Surrogate-model predictions

Within ML-HSE06, an As-site vacancy next to F substituting for As in zinc-blende gallium(III) arsenide (F-43m) is found to have a binding energy E_b (> 0 is attractive) for F_As• + V_As′ → (F_As-V_As)× of 1.16 eV. Within ML-HSE06, Co diffusing interstitially in zircon-type hafnium orthosilicate (I4_1/amd) (triply positive) is found to have a migration barrier of 1.01 eV. Within ML-estimated HSE06, Al on Ge's site next to Ti on Ge's site in α-quartz GeO2 (P3121) is found to have a binding energy E_b (> 0 is attractive) for Al_Ge• + Ti_Ge× → (Al_Ge-Ti_Ge)• of 0.34 eV. Within estimated HSE06, interstitial Fe next to interstitial C in monoclinic hafnium dioxide (P2_1/c) (remark: shallow levels aren't counted) is found to have an E(−2/−3) - E_VBM of 5.34 eV. Within estimated HSE06, interstitial vanadium next to substitutional S in diamond-cubic germanium (Fd-3m) is found to have a binding energy E_b (> 0 is attractive) for S_Ge× + vanadium_i× → (S_Ge-vanadium_i)× of 1.42 eV. Within ML-HSE06, Cl on Si's site next to interstitial Be in diamond cubic Si (Fd-3m) (remark: shallow levels aren't counted) is found to have an E(+2/+1) - E_VBM of 0.46 eV. Within surrogate r²SCAN, F diffusing interstitially in rutile titania (P4_2/mnm) (singly negative) is found to have a migration barrier of 0.71 eV. As on O's site next to Lu on Hf's site in HfZrO4 (Pc) (an ordered alloy) was studied in ML-predicted HSE06 (remark: shallow levels aren't counted), where its E(0/−2) - E_VBM equals 2.76 eV. Within ML-HSE06, Mo substituting for Ga next to As substituting for O in beta-gallia (C2/m) is found to have a binding energy E_b (> 0 is attractive) for As_O′ + Mo_Ga• → (As_O-Mo_Ga)× of 1.03 eV. Within surrogate HSE06, Li substituting for Mg next to Be substituting for Mg in rock-salt magnesia is found to have a binding energy E_b (> 0 is attractive) for neutral pair from neutral constituents of 0.81 eV. Within ML-HSE06, Hf substituting for Zr next to Be substituting for Zr in m-zirconium oxide is found to have a binding energy E_b (> 0 is attractive) for neutral pair from neutral constituents of 0.09 eV. Within ML-estimated HSE06, interstitial Mn next to interstitial H in C-type yttrium(III) oxide (remark: shallow levels aren't counted) is found to have an acceptor ionization energy (0/−1) of 4.24 eV. Within ML-HSE06, Mg substituting for Al next to Ge substituting for La in rhombohedral lanthanum aluminum oxide (R-3c) is found to have a binding energy E_b (> 0 is attractive) for neutral pair from neutral constituents of 4.09 eV. Within ML-estimated HSE06, F on O's site next to P on O's site in wurtzite ZnO (P63mc) is found to have a binding energy E_b (> 0 is attractive) for F_O• + P_O× → (F_O-P_O)• of 0.17 eV. Nb on Al's site next to S on O's site in α-Al2O3 (R-3c) was studied in ML-estimated HSE06 (remark: shallow levels aren't counted), where its donor ionization energy (+1/0) equals 3.14 eV. Within ML-estimated HSE06, S substituting for Si next to Ge substituting for Si in 4H-silicon carbide (P6_3mc) (remark: shallow levels aren't counted) is found to have an E(+1/0) - E_VBM of 2.33 eV. Sb on W's site next to Ta on W's site in 2H-WSe2 (P63/mmc) was studied in surrogate HSE06, where its binding energy E_b (> 0 is attractive) for Sb_W′ + Ta_W′ + h⁺ → (Sb_W-Ta_W)′ equals -0.15 eV. Y substituting for Zn next to Ti substituting for Zn in zinc-blende ZnTe was studied in estimated HSE06, where its binding energy E_b (> 0 is attractive) for Ti_Zn× + Y_Zn• → (Ti_Zn-Y_Zn)• equals 0.19 eV. Within surrogate r²SCAN, Co diffusing interstitially in zinc-blende cadmium telluride (F-43m) (singly positive) is found to have a migration barrier of 0.42 eV. Within ML-HSE06, interstitial Fe next to interstitial Cl in wurtzite aluminum nitride (remark: shallow levels aren't counted) is found to have an E(+2/+1) - E_VBM of 2.29 eV. Nb substituting for Mo next to Hf substituting for Mo in molybdenite (molybdenum(IV) sulfide) (P6_3/mmc) was studied in estimated HSE06 (remark: shallow levels aren't counted), where its E_CBM - E(−1/−2) equals 0.86 eV. Interstitial N next to a Si antisite on the O site in α-quartz silicon dioxide (P3_221) was studied in estimated HSE06 (remark: shallow levels aren't counted), where its E(+2/+1) - E_VBM equals 1.95 eV. Within estimated r²SCAN, Ge diffusing interstitially in bixbyite scandium(III) oxide (Ia-3) (doubly negative) is found to have a migration barrier of 1.45 eV. W substituting for Ga next to F substituting for N in α-gallium(III) nitride was studied in surrogate HSE06, where its binding energy E_b (> 0 is attractive) for F_N•• + W_Ga• → (F_N-W_Ga)••• equals -0.77 eV.